## Hf₂AlSb₃Mo₂N [P3̄m1]
ML-PBEsol+SOC results
resistivity at 300 K: 72 μΩ cm

## copper beryllium aluminum oxide CuBe₃AlO₅ [P3m1]
ML-DFT-r2SCAN results
mean electron mass: 0.84 electron masses

## PtTe2 [Cmcm], (023) surface
ML-DFT-r2SCAN results
work function: 4.69 eV

## Th(SeO₃)₂ (thorium(IV) selenite) [P2₁/c]
ML-DFT-r2SCAN results
static permittivity: 12.3

## copper palladium manganese sulfide CuPdMnS₄ [Imma]
ML-DFT-r2SCAN results
plasma frequency: 1.98 eV

## a-P₀.₆₂Sr₀.₂₄La₀.₁₄O₂
ML-r2SCAN+rVV10 results
remark: a learned potential made the glass
Young's modulus: 51.8 GPa

## W₃Te₄Se₂ [P3m1]
ML-DFT-r2SCAN results
electronic permittivity by r2SCAN: 13.0

## Ru(101̄0)/KAlF₄(001) interface
ML-r2SCAN+rVV10 results
remark: this method failed a lab check
work of separation: 0.25 J/m²

## BaNa3CaAl3S8 [C2/c]
ML-DFT-r2SCAN results
mean electron mass: 0.69 electron masses

## amorphous Ta87Ga13 oxide
ML-r2SCAN+rVV10 results
remark: a learned potential made the glass
Young's modulus: 90 GPa

## magnesium nickel boride Mg₂NiB₆ [Pbam], (001) face
ML-DFT-r2SCAN results
work function: 4.26 eV

## scandium zirconium tantalum carbide ScZr₃TaC₅ [R3m], (112̄0) face
ML-RPBE results
adsorption energy of O by RPBE: -1.38 eV